# Surrogate-model predictions for real and hypothetical materials

ML-r²SCAN run on CsTa₆Te₈ (P-3), (10-10) surface finished: r²SCAN ΔE_ads(H) = -1.18 eV
ML-r2SCAN+rVV10 run on bismuth oxychloride monolayer/gallium(010) finished: unrelaxed interfacial cleavage energy = 0.21 J/m²
ML-r²SCAN run on Mg4TaCo5 (P4/mmm) finished: bulk elastic modulus = 91 GPa
ML-r2SCAN with HSE06 band edges run on La2W2O9 (P-1), Br on O's site, in the growth that favours it most (remark: further charges may be stable) finished: ΔHf (EF = E_VBM + Eg/2) = 0.63 eV
ML-r²SCAN run on Fr₂RbGdHF₅ (P3m1), (10-10) surface finished: ionization potential = 4.10 eV
ML-r²SCAN run on V₃Ni₃Ag₆Sb₅ (Immm) finished: electrical resistivity at 300 K = 75 μΩ cm
ML-r2SCAN+rVV10 run on Pb(111) on Mo2N(101) (anti-anatase structure) (remark: this method failed a lab check) finished: ideal work of separation = 1.70 J/m²
ML-r2SCAN with HSE06's shift run on Si₀.₉₇Ge₀.₀₃O₂ glass (remark: a learned potential made the glass; this method failed a lab check) finished: predicted optical gap E_opt from Tauc extrapolation = 7.26 eV
ML-r2SCAN+rVV10 run on molybdenum phosphide (0001) grown on aluminum arsenide (100), lattice match 2 (remark: this method failed a lab check) finished: ideal work of separation = 3.24 J/m²
an ML model of a dielectric-dependent hybrid with spin–orbit coupling run on β-Ga₁.₇₅In₀.₂₅O₃/β-Ga₀.₇₅Al₁.₂₅O₃ interface, strained to β-Al₀.₂₅In₀.₅Ga₁.₂₅O₃ (001) (remark: this method failed a lab check) finished: valence band offset (β-In₀.₂₅Ga₁.₇₅O₃ relative to β-Al₁.₂₅Ga₀.₇₅O₃) = 0.16 eV
ML-HSE06 with spin–orbit coupling run on In₀.₇₅Al₀.₁₈₇₅Ga₀.₀₆₂₅As/AlSb₀.₅₆₂₅As₀.₄₃₇₅ interface, strained to In₀.₇₅Al₀.₂₅As (110) (remark: this method failed a lab check) finished: conduction band offset (AlAs₀.₄₃₇₅Sb₀.₅₆₂₅ relative to In₀.₇₅Al₀.₁₈₇₅Ga₀.₀₆₂₅As) = 0.91 eV
ML-r²SCAN run on Sr2SeH2 (P-3m1), (0001) surface finished: ionization potential = 4.52 eV
ML-GGA-PBEsol run on La₂CoOsO₆ (I4/m) finished: electrical resistivity at 300 K = 103 μΩ cm
an ML model of a dielectric-dependent hybrid with spin–orbit coupling run on β-Al1.5Ga0.5O3/β-Al0.75Ga1.25O3 on β-Al0.25Ga1.75O3(010) (remark: this method failed a lab check) finished: conduction band offset (β-Al₀.₇₅Ga₁.₂₅O₃ relative to β-Al₁.₅Ga₀.₅O₃) = -0.71 eV
ML-r2SCAN+D3 run on Ge₀.₁₉As₀.₀₃Te₀.₃₆S₀.₄₂ glass (remark: a learned potential made the glass) finished: formation energy per atom (ΔEf) = -0.09 eV/atom
ML-HSE06, on the structure from r2SCAN+U run on KSn2Nb3O9 (P63/mmc) finished: electronic part of the relative permittivity (εel) = 5.69